ML-r2SCAN gives non-crystalline Co-Hf-Fe (10 at.% Hf and 9 at.% Fe, balance Co) (remark: a learned potential made the glass; the modulus is about 15% above a fully relaxed glass's) an elastic modulus (E) of 154 GPa.
ML-r2SCAN+rVV10 gives silicon magnesium aluminum oxide glass (Si$_{0.5}$Mg$_{0.39}$Al$_{0.11}$O$_{1.555}$) (remark: a learned potential made the glass) an elastic modulus (E) of 94 GPa.
ML-r2SCAN gives N-Te-Cr glass (27 at.% Te and 12 at.% Cr, balance N) (remark: a learned potential made the glass; the modulus is about 15% above a fully relaxed glass's) an elastic modulus (E) of 35.3 GPa.
ML-r2SCAN+rVV10 gives Se-As-La glass (39 at.% As and 18 at.% La, balance Se) (remark: a learned potential made the glass) an elastic modulus (E) of 28.4 GPa.
ML-r2SCAN+rVV10 gives gallium tin lanthanum oxide glass (Ga$_{0.75}$Sn$_{0.19}$La$_{0.06}$O$_{1.595}$) (remark: a learned potential made the glass) an elastic modulus (E) of 120 GPa.
ML-r2SCAN+rVV10 gives amorphous Zr0.58Y0.42OxNy (N/(N+O) = 0.5) (remark: a learned potential made the glass) an elastic modulus (E) of 127 GPa.
ML-r2SCAN+rVV10 gives (In$_{0.72}$La$_{0.19}$B$_{0.09}$)$_2$O$_3$ glass (remark: a learned potential made the glass) an elastic modulus (E) of 94 GPa.
ML-r2SCAN predicts that non-crystalline Co-B-Ge (19 at.% B and 11 at.% Ge, balance Co) (remark: a learned potential made the glass; the modulus is about 15% above a fully relaxed glass's) has an elastic modulus (E) of 162 GPa.